Within ML-r2SCAN, PrKHP<sub>3</sub>O<sub>10</sub> (space group P3m1) is found to have an electron band mass of 0.58 m0.